# Predictions of a model fitted to DFT (not calculations)

Calculations on CrTiBr6 (space group P-31c, no. 163) with ML-r²SCAN+U+rVV10 yield a K0 of 17.8 GPa.
Calculations on InIrO4 (100) (space group I41md, no. 109) with ML-DFT-PBEsol yield a specific surface energy of 1.18 J/m2.
With ML-r²SCAN+rVV10, we obtain for the (120) surface of TeMo4OsW4O28 (space group Amm2) a specific surface energy of 0.66 J/m2.
With an ML model of a dielectric-dependent hybrid with spin–orbit coupling, we obtain for β-Al0.25Ga1.75O3/β-Al0.25In0.5Ga1.25O3 on β-Ga2O3(001) (remark: this method failed a lab check) a conduction-band offset (β-Al0.25In0.5Ga1.25O3 minus β-Al0.25Ga1.75O3) of -0.39 eV.
With ML-DFT (r2SCAN), we obtain for Np2PdSe (10-17) (space group R-3m, no. 166) a work function Φ of 3.21 eV.
With ML-r²SCAN+U, we obtain for Cu2MnSnO4 (space group P2/m, no. 10) a me* of 0.47 mₑ.
With ML-DFT (r2SCAN), we obtain for Mg2V2O7 (space group P4/n, no. 85) (remark: without LO-TO splitting) a highest Γ-point phonon frequency of 998 cm⁻¹.
With ML-DFT (r2SCAN), we obtain for Fe2Os2Al (110) (space group I4/mmm, no. 139) a r²SCAN adsorption energy of H of -0.72 eV.